compound	space group	method	vibrational Helmholtz energy A_vib at 200 K [meV atom⁻¹]
TiY₄Ge₃O₁₄	R3̄m, rhombohedral	ML-r2SCAN	60.8
Cd₂MgAs₂Se₅	C2/m, monoclinic	ML-r2SCAN	-8.9
spinel hafnium(IV) nitride	-	ML-r2SCAN	54.3
SrBi2O4	C2/m	ML-r2SCAN+rVV10	27.8
CuCaP₄O₁₂	C2/c, monoclinic	ML-r2SCAN	86.5
Cd2Co3CrS8	R-3m	ML-r2SCAN	32.5
K4Sc2Fe2CuO10	P-1	ML-r2SCAN+U	45.3
CoRhPd	I4mm	ML-r2SCAN	8.1
Cs3Nb2Br9	P63/mmc	ML-r2SCAN+U+rVV10	-21.7
Sc₂CO	R3̄m, rhombohedral	ML-r2SCAN	60.4
Ga₄CaAs₄Se	P4bm, tetragonal	ML-r2SCAN	4.4
ThBi3	Pm-3m	ML-r2SCAN	-42.4
Gd₂ZnO₄	C2/c, monoclinic	ML-r2SCAN	38.8
NdCrO3	Pnma	ML-r2SCAN+U	56.1
GdScCuS₄	I4̄m2, tetragonal	ML-r2SCAN	15.2
Ga2TiO5	C2/c	ML-r2SCAN	62.2